Estimates, from a fitted model

Columns: ML-estimated bulk modulus [GPa]; ML-estimated rigidity modulus [GPa]
SbSe = 39.8 18.5
Al0.33Fe0.67O2H = 157 77
SrIn3 = 39.0 21.3
GdHfZrTi = 71 32.7
GdLuO3 (P63cm) = 148 71
MnSr3Ge2 = 39.7 23.8
Cs2Mo3O6 = 67 33.5
CaC4 = 91 62